Task: estimate the ML-r2SCAN result for orthorhombic Au2FeN6 [Immm, #71].
Answer: max. plasma freq. 2.56 eV

Q: What does ML-r2SCAN give for orthorhombic Al3Ge4Ho2 [Cmce, #64]?
A: The max. plasma freq. is 4.69 eV.

Task: estimate the ML-r2SCAN result for orthorhombic CoHf3Ni2 [Cmmm, #65].
Answer: max. plasma freq. 4.60 eV

Task: estimate the ML-r2SCAN result for orthorhombic La6Ni2Pt [Immm, #71].
Answer: max. plasma freq. 2.13 eV

Task: estimate the ML-r²SCAN+rVV10 result for trigonal LaOSr [P3m1, #156].
Answer: max. plasma freq. 2.46 eV

Q: What does ML-r2SCAN give for WMoC [P21/c]?
A: The max. plasma freq. is 5.17 eV.

Q: What does ML-r2SCAN give for monoclinic CrS2 [P2/c, #13]?
A: The max. plasma freq. is 2.66 eV.

Task: estimate the ML-r2SCAN result for Sr5Pd2Ag2 [Cmce].
Answer: max. plasma freq. 2.57 eV